Estimates from a network trained on simulations for real and hypothetical materials (not calculations):

When PtBa$_{2}$ in Fm$\bar{3}$m is calculated with ML-DFT-r2SCAN, the DOS-weighted average phonon frequency ω$_{av}$ is 68 1/cm.